Estimated by a model fitted to DFT

compound  method  remark  work of separation [J/m²]
face-centered cubic Pd(110) on an orthorhombic Rb₂ZnCl₄(010) substrate  ML-estimated r2SCAN+rVV10  this method failed a lab check: work of separation  0.58
zircon-type TaBO₄(100) on a scheelite-type CaWO₄(101) substrate  ML-estimated r2SCAN+rVV10  -  0.83
face-centered cubic Al(100) on an orthorhombic CuSe₂(101) substrate  ML-estimated r2SCAN+rVV10  -  1.64
tetragonal Y₂BiO₂(001) on a hexagonal close-packed Os(0001) substrate  ML-estimated r2SCAN+rVV10  -  3.38
Mg(0001) deposited on BaO-ended cubic perovskite-type BaSnO₃(001)  ML-estimated r2SCAN+rVV10  this method failed a lab check: a work of adhesion's change between two substrates  0.69
Pm-3m LuPd(111) on P-3m1 SnS2(0001)  ML-estimated r2SCAN+rVV10  this method failed a lab check: work of separation  3.55
CuPd(110) deposited on Ti-ended 211 MAX-type Ti₂GaC(0001)  ML-estimated r2SCAN+rVV10  this method has passed no lab check, and failed one on pairs that react  4.73
cubic AcH₂(110) on a hexagonal Ti₂AlC(0001) substrate  ML-estimated r2SCAN+rVV10  -  1.43
hexagonal HfB₂(0001) on a hexagonal La(0001) substrate  ML-estimated r2SCAN+rVV10  -  3.98
CsCl-type ErMg(100) on a hexagonal ZnO(101̄0) substrate  ML-estimated r2SCAN+rVV10  this method failed a lab check: work of separation  2.97
P6/mmm YCu5(0001) on Pmc21 ScAlN2(010) [wurtzite (10-10)]  ML-estimated r2SCAN+rVV10  this method failed a lab check: work of separation  2.15
P63/mcm Y5Ge3(0001) on P-6m2 NbN(10-10)  ML-estimated r2SCAN+rVV10  -  2.29